These calculated values have been blurred a little, so none is exact

Within approximate HSE, a gallium–nitrogen divacancy (V_Ga–V_N) in GaN (gallium nitride) is found to have a binding energy (positive if they attract) (v_Ga(-2) + v_N(+1) → v_Ga–v_N(-1)) of 2.83 eV.
The boron–antimony complex (B_Si–Sb_Si) in Si (silicon) was studied in approximate HSE, where its binding energy (positive if they attract) (Fermi level at mid-gap) equals 0.81 eV.